formula & symmetry & method & plasma frequency [eV] \\
\hline
Ti2WRu & P4/mmm & ML-r²SCAN & 6.32 \\
Gd1 Hg3 & Cmcm & ML-r²SCAN & 4.50 \\
U3Fe2GeIr & Cmcm & ML-r²SCAN & 2.04 \\
Be1 Ga8 Zn5 & I4̄ & ML-r²SCAN & 4.96 \\